Estimated by a model fitted to DFT

Im-3m Ta(110) on Im-3m Fe(110) was studied in estimated r2SCAN+rVV10, where its work of separation equals 5.23 J m-2. Al3Sc (111)/PdSi (011) was studied in estimated r2SCAN+rVV10 (remark: this method has passed no lab check, and failed one on pairs that react), where its work of separation equals 2.57 J m-2. rock-salt TbAs (100)/monoclinic HgCdO2 (100) was studied in estimated r2SCAN+rVV10 (remark: this method failed a lab check: work of separation), where its work of separation equals 1.49 J m-2. Within estimated r2SCAN+rVV10, tetragonal BaTiO3 (100)/tetragonal Ga2AsP (100) [zincblende (110)] is found to have a work of separation of 0.72 J m-2.